Predictions of a model fitted to DFT for known or invented materials (not first-principles results):

Q: What does ML-HSE06 give for Sc2InTe (P6_3/mmc, hexagonal)?
A: The estimated band-gap energy is 0.00 eV.

Q: What does ML-HSE06 give for Ca2TaCd2H4O7 (P3m1, trigonal)?
A: The estimated band-gap energy is 0.31 eV.

Task: estimate the ML-HSE06 result for CuC4N2H4Cl2 (P-4m2, tetragonal).
Answer: estimated band-gap energy 2.99 eV

Task: estimate the ML-GW (G₀W₀@r2SCAN) result for RbIn5S8 (C2/m, monoclinic).
Answer: estimated band-gap energy 2.63 eV

Q: What does ML-HSE06 give for K3AgCo2Cl8 (P-3m1, trigonal)?
A: The estimated band-gap energy is 4.21 eV.

Q: What does ML-HSE06 give for AuAsSe4 (P-1)?
A: The estimated band-gap energy is 1.30 eV.

Q: What does ML-HSE06 give for Rb2TeO3 (P-3, trigonal)?
A: The estimated band-gap energy is 4.80 eV.

Q: What does ML-GW (G₀W₀@r2SCAN) give for KNaLiAs (P1, triclinic)?
A: The estimated band-gap energy is 1.53 eV.

Q: What does ML-DD-r2SCANH with spin-orbit coupling give for Sr3Mg2O5 (P2_1/c, monoclinic)?
A: The estimated band-gap energy is 6.19 eV.

Task: estimate the ML-HSE06 result for Y27Se23S4 (F-43m, cubic).
Answer: estimated band-gap energy 0.00 eV

Task: estimate the ML-HSE06 result for Cs2BaPbBr6 (P2_1/c, monoclinic).
Answer: estimated band-gap energy 4.65 eV

Q: What does ML-HSE06 give for C11H13Br2As3Cu (P-1, triclinic)?
A: The estimated band-gap energy is 2.94 eV.

Q: What does ML-HSE06 give for In3Ge2SbTe8 (Cm, monoclinic)?
A: The estimated band-gap energy is 0.37 eV.

Task: estimate the ML-HSE06 result for La4Sc4GaAl7O24 (P-1, triclinic).
Answer: estimated band-gap energy 6.06 eV

Task: estimate the ML-HSEsol result for YHfCoAs2 (Cmmm).
Answer: estimated band-gap energy 0.00 eV

Task: estimate the ML-HSE06 result for Ti2NiZnBi2 (Pm).
Answer: estimated band-gap energy 0.34 eV